About these data: all values are estimated by a machine-learned model of the named method and are neither calculated nor measured. Some random noise has been added.

Next is SiGe with Ni occupying one Si site sitting right next to C substituting for Ge, where estimated HSE06 puts the neutral complex binding energy at about 0.5 eV.
When the nearest-neighbour pair of Ti on the Te sublattice and the Li adatom in monolayer MoTe2 is treated with estimated HSE06, the binding energy (cost of moving the two defects far apart, all species neutral) is 0.9 eV.
At the estimated r2SCAN+rVV10 level, the work of separation for Pt(001) on tetragonal zirconia-type HfO2(101) with 6.7e14 atoms/cm² of C between them (remark: this method failed a lab check: a work of adhesion's change between two substrates) is about 1.73 J/m².
Going by estimated HSE06, the pair binding energy (energy of the isolated neutral defects minus that of the neutral pair) for an extra Mo atom between lattice sites in the first coordination shell of Cu at an interstitial site in BeO (P63mc) should be 0.47 eV.
Q: What is the estimated HSE06 pair stabilization energy (energy saved by combining two neutral defects into a neutral complex) for a single Mg atom replacing Hf as a nearest neighbour of F at an interstitial site in Hf0.5Zr0.5O2 in hafnia's polar orthorhombic form, with Hf and Zr in alternate (001) planes? A: 0.4 eV.
The estimated r2SCAN data give the interfacial segregation energy for As on the Ge sublattice at the junction of Rh2Ge (Co2Si type) and Ge(111) (remark: an idealized interface) as -0.6 eV.
The work of separation (relaxed separated slabs minus the joined interface, per unit area, with the impurity on its preferred side) for W(110) deposited over 0.20 ML of H on TaN-ended Ta2N(10-11) (ε-Fe2N structure) (remark: this method has passed no lab check, and failed one on pairs that react), according to estimated r2SCAN+rVV10, is 3.67 J/m2.
The entry for germanium containing Mn at an interstitial site and the Au_Ge substitutional defect as nearest neighbours (remark: all defects neutral) records the estimated HSE06 binding energy as 1.7 eV.
Going by estimated HSE06, the capture energy (drop in energy on adding one neutral interstitial to the neutral cluster) for Si containing an extra vanadium atom between lattice sites attached to a vacancy with one Bi on neighbouring lattice sites should be 2.5 eV.
With the estimated HSE06 functional, the attachment energy (one extra neutral interstitial joining a neutral cluster, positive if bound) for a cluster of one P substituted next to a vacancy in silicon after capturing B at an interstitial site works out to 7.0 eV.
Estimated r2SCAN puts the interface segregation energy (lowest-energy interface site minus semiconductor bulk site) for an interface between Ta2Si and Si(001) containing interstitial Ta (remark: an idealized interface) at -2.6 eV.
Estimated HSE06 puts the neutral binding energy (referenced to the two isolated neutral defects, positive if pairing is favoured) for a pair of adjacent defects in SnO (P4/nmm) comprising the Te-on-O substitution and N at a site normally held by O at about 0.1 eV.
Next is an extra Sc atom between lattice sites at the buried interface of Ir2Si-covered Si(110) (remark: an idealized interface), where estimated r2SCAN puts the segregation energy per atom (most stable interface position minus a position inside the semiconductor) at -2.6 eV.
Estimated r2SCAN minimum segregation energy (interface minus semiconductor interior, at the most favourable site) for the Mo interstitial at the interface between Ti2Ga3 and Si(111) (remark: an idealized interface): -2.1 eV.
Going by estimated r2SCAN, the work of separation for TaN(001) (rock salt structure) covered first with O at an areal density of 11.4 nm^-2 and then with Mo(110) (remark: not checked against measurements) should be 1.53 J/m2.
